Estimates for ideal, clean interfaces

- Nb4N5(100) [I4/m] on top of TbAs(100) [Fm-3m]: estimated r2SCAN+rVV10 work of separation 1.5 J/m²
- CaSnO3(100) [Pnma] on top of PrScO3(100) [Pnma]: estimated r2SCAN+rVV10 work of separation 3.2 J/m²
- MgTe2O5(110) [Pbcn] on top of GeTe(110) [Fm-3m]: estimated r2SCAN+rVV10 work of separation 0.4 J/m²
- Ba3SnO(110) [Pm-3m] on top of Au(111) [Fm-3m]: estimated r2SCAN+rVV10 work of separation 1.3 J/m²
- CoAl(110) [Pm-3m] on top of SrMg(110) [Pm-3m]: estimated r2SCAN+rVV10 work of separation 2.1 J/m²
- Ta(110) [Im-3m] on top of SrPd2(110) [Fd-3m]: estimated r2SCAN+rVV10 work of separation 3.5 J/m²
- SrY2O4(001) [Pnma] on top of CaIn2P2(0001) [P6_3/mmc]: estimated r2SCAN+rVV10 work of separation 1.2 J/m²
- Rh(111) [Fm-3m] on top of ScNi2(111) [Fd-3m]: estimated r2SCAN+rVV10 work of separation 4.8 J/m²
- Ga2O3(100) [C2/m] on top of ZnFe2O4(100) [Fd-3m]: estimated r2SCAN+rVV10 work of separation 1.4 J/m²
- Pm-3m Ti3AlC(111) on P63/mmc Cd(0001): estimated r2SCAN+rVV10 work of separation 2.4 J/m²
- CdSe(111)A [F-43m] on top of CdS(0001)B [P6_3mc]: estimated r2SCAN+rVV10 work of separation 1.3 J/m²
- LaScO3(100) with a Pb(001) overlayer: estimated r2SCAN+rVV10 (remark: this method failed a lab check: a work of adhesion's change between two substrates) work of separation 0.6 J/m²
- P6/mmm VB2(10-12) on Pm-3m ScAl3(100): estimated r2SCAN+rVV10 work of separation 4.1 J/m²
- HfB2(10-11) [P6/mmm] on top of AgI(100) [F-43m]: estimated r2SCAN+rVV10 (remark: this method failed a lab check: work of separation) work of separation 1.1 J/m²
- LuRh2(100) [Fd-3m] on top of ZnSe(100) [F-43m]: estimated r2SCAN+rVV10 (remark: this method failed a lab check: work of separation) work of separation 2 J/m²
- HfC(100) [Fm-3m] on top of KErS2(10-11) [R-3m]: estimated r2SCAN+rVV10 (remark: this method failed a lab check: work of separation) work of separation 0.5 J/m²
- Nb3Ge(110) [Pm-3n] on top of KPrS2(10-14) [R-3m]: estimated r2SCAN+rVV10 (remark: this method failed a lab check: work of separation) work of separation 1.4 J/m²
- Fe3Si(100) [Fm-3m] on top of V3Sb(100) [Pm-3n]: estimated r2SCAN+rVV10 work of separation 4.4 J/m²
- HoHg(111) [Pm-3m] on top of InSe(0001) [P6_3/mmc]: estimated r2SCAN+rVV10 (remark: this method failed a lab check: work of separation) work of separation 1.9 J/m²
- Fe(110) on YSi(111) (CrB structure): estimated r2SCAN+rVV10 (remark: this method has passed no lab check, and failed one on pairs that react) work of separation 3.1 J/m²
- Co2MnGa(110) [Fm-3m] on top of Pd3S(110) [Cmcm]: estimated r2SCAN+rVV10 work of separation 3.1 J/m²
- Pnma Pd3B(010) on Fm-3m ThN(100): estimated r2SCAN+rVV10 work of separation 2.8 J/m²
- LaZn5(11-21) [P6/mmm] on top of CsPbF3(100) [Pm-3m]: estimated r2SCAN+rVV10 (remark: this method failed a lab check: work of separation) work of separation 0.9 J/m²
- Mo(111) [Im-3m] on top of MgAl2C2(0001) [P-3m1]: estimated r2SCAN+rVV10 (remark: this method failed a lab check: work of separation) work of separation 2.5 J/m²